Predictions of a model fitted to DFT for materials that may not exist (not calculations).

Within ML-r2SCAN+rVV10, amorphous Hf72La14Si7Zr7 oxide (remark: a learned potential made the glass) is found to have an elastic modulus (E) of 129 GPa. Zr2Ir3In (P4/mmm) was studied in ML-r2SCAN, where its E_form equals -0.72 eV per atom. monolayer WSi2N4 on As(01-12) was studied in ML-r2SCAN+rVV10 with HSE06 band edges (remark: this method failed a lab check), where its n-type Schottky barrier height equals 1.42 eV. the CdS(110) [F-43m]/SrSnO₃(001) [Pnma] interface, lattice match 2 was studied in ML-r2SCAN+rVV10 with HSE06 band edges, where its valence-band offset (CdS minus SrSnO₃) equals 1.31 eV. Ca₃Mg₃Ti₈Tc₂O₂₆ (P-1) was studied in ML-r2SCAN+U, where its B0 equals 136 GPa. Within ML-r2SCAN, Ba₂Hf₇O₁₆ (P-3) is found to have a hole effective mass mh* of 3.6 m_0. The (001) facet of Ni₄GeB (Pnma) was studied in ML-r2SCAN, where its γ_surf equals 1.85 J/m^2. Zr₅MnBi₃ (P6₃/mcm) was studied in ML-PBEsol, where its B0 equals 114 GPa. Within ML-r2SCAN, C₄H₅CoN₉ (P2₁/c) is found to have a static dielectric constant κ of 4.77. Within ML-r2SCAN+rVV10, a HfIr₃(110) [Pm-3m]/LaCuOS(102) [P4/nmm] junction (remark: this method failed a lab check) is found to have a W_sep of 2.30 J/m^2. Interstitial Si in CaSiO3 (R-3) was studied in ML-HSE06 (remark: further charges may be stable), where its (+1/0) thermodynamic transition level above the valence band edge equals 5.27 eV. Zr₆GaBi (Pm-3) was studied in ML-r2SCAN, where its plasma energy ħω_p equals 3.60 eV. monolayer WS2 on Tl(10-10) was studied in ML-r2SCAN+rVV10, where its unrelaxed work of adhesion equals 0.40 J/m^2. Within ML-r2SCAN+rVV10, bilayer TcCl3 (remark: this method failed a lab check) is found to have a work of separation W_sep of 0.226 J/m^2. Within ML-HSE06, Mg₆AsPSb₂ (Pmn2₁) is found to have a predicted electronic band gap of 1.50 eV. Zn on Ga's site in Ga8SbAs7 (F-43m) was studied in ML-HSE06 (remark: further charges may be stable), where its (0/-1) thermodynamic transition level above the valence band edge equals 0.02 eV.